Predictions of a model fitted to DFT (not simulated directly).

We ran ML-r²SCAN+rVV10 on Cd₂Ag₁₉I₂₀Cl₃ [R3] and found that its in-plane electron effective mass m*ab is 0.278 m₀. We ran ML-r²SCAN+rVV10 on Cs₂LaScSe₄ [P-3m1] and found that its in-plane electron effective mass m*ab is 0.63 m₀. We ran ML-r²SCAN+rVV10 on K₅PtSb₂ [R-3m] and found that its in-plane electron effective mass m*ab is 1.65 m₀. When Rb₂V₃O₈ [P4bm] is calculated with ML-r²SCAN+U, the in-plane electron effective mass m*ab is 8.4 m₀. We ran ML-r2SCAN on Na₂La₂In₂O₇ [P-31m] and found that its in-plane electron effective mass m*ab is 0.39 m₀. When NaHgAlF6 [P-31c] is calculated with ML-r2SCAN, the in-plane electron effective mass m*ab is 0.69 m₀. When K₂NaYb₂H₂F₁₁ [I4/mcm] is calculated with ML-r2SCAN, the in-plane electron effective mass m*ab is 47 m₀. We ran ML-r²SCAN+rVV10 on CsYPo2 [P63/mmc] and found that its in-plane electron effective mass m*ab is 0.44 m₀. We ran ML-r2SCAN on silver tetrafluoroaurate (AgAuF₄) [I4/mcm] and found that its in-plane electron effective mass m*ab is 2.51 m₀. We ran ML-r2SCAN on potassium tetraperoxovanadate(V) (K₃V(O₂)₄) [I-42m] and found that its in-plane electron effective mass m*ab is 5.6 m₀. When Cs₂ThIBr₅ [I4mm] is calculated with ML-r²SCAN+rVV10, the in-plane electron effective mass m*ab is 9.4 m₀. We ran ML-r²SCAN+U on Co₂ZrSi₄O₁₂ [P4/nbm] and found that its in-plane electron effective mass m*ab is 13.1 m₀. When BaBi4Si3O13 [P63] is calculated with ML-r2SCAN, the in-plane electron effective mass m*ab is 3.0 m₀. We ran ML-r²SCAN+rVV10 on Cs₂Cd(CO₃)₂ [R-3m] and found that its in-plane electron effective mass m*ab is 0.51 m₀. When Ba6Y2CaRu3O18 [P3m1] is calculated with ML-r2SCAN, the in-plane electron effective mass m*ab is 4.5 m₀. We ran ML-r²SCAN+U on CoAlO₃ [R-3c] and found that its in-plane electron effective mass m*ab is 1.61 m₀. When PbTe2(AsO4)2 [R-3] is calculated with ML-r²SCAN+U, the in-plane electron effective mass m*ab is 1.03 m₀. We ran ML-r²SCAN+rVV10 on LiAgHg₂I₆ [R-3] and found that its in-plane electron effective mass m*ab is 0.39 m₀. We ran ML-r2SCAN on Sr₃CoO₄F [I4/mcm] and found that its in-plane electron effective mass m*ab is 27.2 m₀. When Sc₂CHF [P3m1] is calculated with ML-r2SCAN, the in-plane electron effective mass m*ab is 0.64 m₀. When CaCu2O4 [I41/amd] is calculated with ML-r2SCAN, the in-plane electron effective mass m*ab is 1.22 m₀. We ran ML-r2SCAN on CaBa₂I₆ [P4₂/mnm] and found that its in-plane electron effective mass m*ab is 0.90 m₀. We ran ML-r²SCAN+rVV10 on CsTlSe₂ [P-62m] and found that its in-plane electron effective mass m*ab is 0.39 m₀. When Li2BeI4 [I-42m] is calculated with ML-r²SCAN+rVV10, the in-plane electron effective mass m*ab is 0.69 m₀.